{"formula": "Au1 Co6 N16 Na3 Ni6 Ti14", "sg": "C2/m, no. 12", "xc": "ML-PBEsol", "shear elastic modulus [GPa]": 91}
{"formula": "AlGaN2(10-10)/MgY interface", "xc": "ML-r²SCAN with HSE06 band edges", "remark": "this method failed a lab check", "ΦBn [eV]": 1.73}
{"formula": "Ba6PdCu", "sg": "I4/mmm", "xc": "ML-r2SCAN", "shear elastic modulus [GPa]": 8.1}
{"formula": "Fm-3m LiF(100) on P-6m2 InSe(0001)", "xc": "ML-r²SCAN+rVV10", "remark": "this method failed a lab check", "work of separation (WoS) [J m⁻²]": 0.24}
{"formula": "Si(001)/YNi interface", "xc": "ML-r2SCAN", "specific interfacial energy [J m⁻²]": -0.92}
{"formula": "ScSb on Ge(111)", "xc": "ML-r²SCAN with HSE06 band edges", "remark": "this method failed a lab check", "ΦBn [eV]": 0.35}
{"formula": "ordered ZnSe0.8S0.2", "sg": "I-4m2, no. 119", "xc": "ML-r²SCAN+rVV10", "conduction-band effective mass [m₀]": 0.152}
{"formula": "bcc tungsten", "case": "dilute Ni impurity", "xc": "ML-r2SCAN", "solution energy referenced to the solute's elemental chemical potential [eV]": 1.28}
{"formula": "P63/mmc NiSb(0001) on Fm-3m MgO(100)", "xc": "ML-r²SCAN+rVV10 with HSE06 band edges", "remark": "this method failed a lab check", "ΦBn [eV]": 2.97}
{"formula": "Ba2YbHo2Ge2Pt4", "sg": "P-3", "case": "(0001) surface", "xc": "ML-r2SCAN", "workfunction [eV]": 1.88}
{"formula": "a-Si0.51P0.38Nb0.11O2.25", "xc": "ML-r²SCAN with HSE06's shift", "remark": "a learned potential made the glass; this method failed a lab check", "predicted Tauc optical gap [eV]": 4.67}
{"formula": "Co6 Mo1 Nb5 Pt2 Ti1", "sg": "R3, no. 146", "xc": "ML-r2SCAN", "ΔHf [eV/atom]": -0.23}
{"formula": "GaAs0.5Sb0.5/AlAs0.5P0.5 interface, pseudomorphic on InAs0.3125P0.6875(110)", "xc": "ML-HSE06 + SOC", "remark": "this method failed a lab check", "Ec(AlAs0.5P0.5) - Ec(GaAs0.5Sb0.5) [eV]": 0.04}
{"formula": "V5Ge (vanadium germanide)", "sg": "P4_2/mmc, no. 131", "case": "(100) slab", "xc": "ML-r2SCAN", "surface energy γ [J m⁻²]": 2.48}
{"formula": "Hg0.1875Zn0.25Cd0.4375Mg0.125Te/Hg0.4375Mg0.5625Te interface, pseudomorphic on CdTe(001)", "xc": "ML-HSE06 + SOC", "remark": "this method failed a lab check", "Ev(Hg0.1875Zn0.25Cd0.4375Mg0.125Te) - Ev(Hg0.4375Mg0.5625Te) [eV]": 0.19}
{"formula": "Co1 Ge3 Mo5 Ta1 Ti1", "sg": "P3m1, no. 156", "xc": "ML-r2SCAN", "shear elastic modulus [GPa]": 108}